A fitted model's guesses for possibly hypothetical materials (not simulated directly).

- tetragonal Cd₂CuGaS₄ (I4̄2m): ML-r2SCAN+rVV10 and r2SCAN m* (hole polaron) 1.07 m₀
- tetragonal Ba₆Ca₃SnTe₁₀ (I4̄): ML-r2SCAN+rVV10 and r2SCAN m* (hole polaron) 2.51 m₀